Machine-learning estimates, not calculations

diamond cubic Si (space group Fd-3m), B-on-Si substitution and Sr on the Si sublattice on neighbouring sites
functional: surrogate HSE06
pair binding energy for a Fermi level at mid-gap: 0.94 eV

α-quartz SiO2, first-neighbour pair formed by a single Na interstitial and P at a site normally held by Si
functional: ML-estimated HSE06
complex binding energy with E_F at mid-gap: -1.29 eV